Machine-learning estimates, not calculations

With estimated HSE06, we obtain for Si on Zr's site next to W on Zr's site in monoclinic ZrO2 (remark: shallow levels aren't counted) a thermodynamic charge transition level (0/-1) from the valence band of 4.74 eV.

With surrogate HSE06, we obtain for In occupying one C site immediately neighbouring O substituting for C in β-SiC a pair binding energy for a Fermi level at mid-gap of 1.36 eV.

With surrogate HSE06, we obtain for a Mg atom occupying a Hf site paired with a Be interstitial in polar orthorhombic HfO2 a binding energy for E_F pinned at the conduction band's bottom of -0.3 eV.

Calculations on the As-on-Mo substitution and Mg on the Mo sublattice on neighbouring sites in molybdenite (MoS2) (space group P63/mmc) with surrogate HSE06 yield a complex binding energy with E_F at the conduction band's bottom of -0.62 eV.

Calculations on the nearest-neighbour pair of substitutional Y on the Ga site and Y substituting for Ga in crystalline InGaZnO4, with Ga and Zn ordered in rows with surrogate HSE06 (remark: shallow levels aren't counted) yield a thermodynamic +1/0 level above the valence band of 0.15 eV.

Calculations on Co at a site normally held by Ge next to a single Al atom replacing Ge in diamond-cubic Ge (space group Fd-3m) with ML-estimated HSE06 yield a neutral-state association energy of 0.25 eV.

With estimated HSE06, we obtain for an interstitial Cl atom paired with Sc occupying one Si site at nearest-neighbour distance in silicon (remark: shallow levels aren't counted) an energy of the +1/0 transition above the valence band top of 0.12 eV.

Calculations on a complex of substitutional gallium on the silicon sublattice and substitutional phosphorus on the oxygen sublattice in α-quartz SiO2 (space group P3221) with ML-predicted HSE06 yield a binding energy of the -1 complex of 0.68 eV.

Calculations on the Hf_In-Re_In pair in ZB InP with ML-HSE06 (remark: shallow levels aren't counted) yield a E(+2/+1) − E_VBM of 0.75 eV.

Calculations on I on N's site next to O on N's site in BN (space group F-43m) with ML-HSE06 yield a pair binding energy for a Fermi level at the conduction band's bottom of 1.62 eV.

With ML-predicted HSE06, we obtain for a nearest-neighbor pair of interstitial O and a Ni atom at an interstitial site in zinc-blende GaP (space group F-43m) (remark: shallow levels aren't counted) a transition level above valence band (+2/+1) of 0.02 eV.

Calculations on a Cl atom occupying an O site paired with a Co interstitial in beta-Ga2O3 (space group C2/m) with ML-estimated HSE06 yield a binding energy of the neutral pair of -0.52 eV.

With estimated HSE06, we obtain for Mn at an interstitial site with one Lu atom in place of a host Sn atom as its nearest neighbour in rutile SnO2 (remark: shallow levels aren't counted) a (+2/+1) level measured from the valence band maximum of 1.71 eV.

With ML-predicted HSE06, we obtain for interstitial O directly beside an empty N lattice site in β-Si3N4 (space group P63/m) a neutral binding energy of 3.62 eV.

Calculations on Sr on the Ga site beside a Sn atom occupying a Ga site in wurtzite GaN with surrogate HSE06 yield a neutral complex dissociation energy of 2.97 eV.

Calculations on Zr substituting for Al directly beside interstitial O in wurtzite AlN (space group P63mc) with surrogate HSE06 yield a fixed-charge binding energy (q = +1) of 0.61 eV.